Machine-learning estimates for real and hypothetical materials (not first-principles results):

Formula	Symmetry	Theory	Reflectivity (633 nm) [%]
Sc3Rh2OsSn3	P-62m	ML-r2SCAN	44.9
LaRh3Ga4	P4/mmm	ML-r2SCAN	57.6
orthorhombic MoNb6Ta5	Cmmm	ML-r2SCAN	51.6
hexagonal Hf5NiSn3	P63/mcm	ML-r2SCAN	48.1
monoclinic GaInP2Sr4	Cm	ML-r²SCAN+rVV10	34.4
orthorhombic Ca2CoGe2Ni2	Immm	ML-r2SCAN	55.1
tetragonal Al5Nb2Zr	I4/mmm	ML-r2SCAN	54.6
monoclinic Ag2Cu8Pd	C2/m	ML-r2SCAN	70.6
cubic PdRuSc4	F-43m	ML-r2SCAN	53.4
orthorhombic AlPdRh2	Cmcm	ML-r2SCAN	65.2
tetragonal LaPd5Zr4	P4/mmm	ML-r2SCAN	57.1
tetragonal Co4LaSi8	I4/mmm	ML-r2SCAN	47.7
rhombohedral Al3Ba2In2Pt2Zn3	R3m	ML-r2SCAN	57.0
tetragonal Au10Ba2Si5Sr3	P4/m	ML-r2SCAN	48.8
Ca7Cu14Ni8Ge2Rh	R-3m	ML-r2SCAN	60.4
cubic Co3ThZr	Pm-3m	ML-r2SCAN	57.4
orthorhombic PSnY2	Amm2	ML-r2SCAN	38.2
monoclinic AlAu2GaZn	P21/m	ML-r2SCAN	66.6
trigonal As3Ca2N5Ni6V3	P3m1	ML-r2SCAN	48.1
monoclinic Ba3Rh2Zn4	C2/m	ML-r2SCAN	53.0
hexagonal Pd3YZn2	P6/mmm	ML-r2SCAN	60.9
orthorhombic Ag2C3Ir4	Amm2	ML-r2SCAN	48.7
tetragonal As3Ba2Ga4Rh	P-4m2	ML-r2SCAN	48.6
orthorhombic Hf2Rh35Ta14Ti8V5	Pbam	ML-r2SCAN	55.3